A machine-learned model estimated all of the following values to approximate the stated functional; they are not calculations or measurements. Some random noise has been added.

The surrogate HSE06 prediction for the binding energy (drop in energy from two distant neutral defects to one neutral pair) of a single Sc interstitial next to N at a site normally held by P in InP (F-43m) is 0.88 eV.
The value we adopt for the surrogate r2SCAN interfacial work of separation (both surfaces relaxed, impurity retained by the one that binds it more strongly) of V(110)/paratellurite-type TeO2(101) with 8.1 Ti atoms per square nanometre between film and substrate (remark: not checked against measurements) is 0.5 J/m².
The relaxed separation work (lower of the values for leaving the impurity on the film or on the substrate) obtained with surrogate r2SCAN+rVV10 for In(101) in contact with YF3(111) (β-YF3 structure) across an interface containing 5.9 atoms of F per square nanometre (remark: this method failed a lab check: a work of adhesion's change between two substrates) is 1.1 J/m².
The surrogate r2SCAN interfacial dopant segregation energy for a single Zn atom replacing Si at the junction of NiAs2 (relaxed from COD 9012572) and Si(001) (remark: an idealized interface) is about -1.8 eV.
For a single B interstitial sitting between the Ir2Si film and the Ge(110) surface (remark: an idealized interface), the dopant segregation energy (positive if the dopant prefers the semiconductor interior to every interface site) expected from surrogate r2SCAN is about -2.7 eV.
For reference, the surrogate r2SCAN energy of segregation (dopant at the optimal interface site minus dopant in the semiconductor) for a single Ge atom replacing Si at an interface site in the WNi4/Si(110) stack (remark: an idealized interface) is 0.0 eV.
The neutral-state binding energy that surrogate HSE06 assigns to a single vanadium interstitial in the first coordination shell of the Te monovacancy in ZnTe (F-43m) is about 1.7 eV.
The short answer is that the surrogate r2SCAN interface segregation energy (lowest-energy interface site minus semiconductor bulk site) for a substitutional Ga atom where Y3Ge5 meets Si(111) (remark: an idealized interface) is about -0.4 eV.
At the surrogate r2SCAN level, the segregation energy (energy change on moving the dopant from inside the semiconductor to its most stable interface site) for the TiNi (relaxed from COD 9010010)/SiGe(110) interface with Cr at an interstitial site (remark: an idealized interface) is -2.5 eV.
If surrogate HSE06 is used for a single Mo interstitial and the Ni-on-Mo substitution side by side in MoS2 (P63/mmc), the resulting defect-pair binding energy (all species neutral, positive for attraction) is about 4.15 eV.
In the surrogate HSE06 description of substitutional Br on the O site immediately neighbouring the Mo_i defect in β-Ga2O3 (remark: all defects neutral), the defect-defect binding energy is about -1.4 eV.
Within surrogate HSE06, the binding energy for one W atom in an interstitial position adjacent to a single Pd atom replacing Ti in rutile TiO2 (remark: all defects neutral) comes to 4.3 eV.
The best-site segregation energy (interface minus semiconductor interior) for Bi at a site normally held by Si at the ScB2/SiGe(001) interface (remark: an idealized interface), according to surrogate r2SCAN, is about -1.0 eV.
In the case of Al occupying one C site and the B_i defect on neighbouring sites in C, the pair dissociation energy (energy needed to split the neutral pair into isolated neutral defects) from surrogate HSE06 is about 8.0 eV.
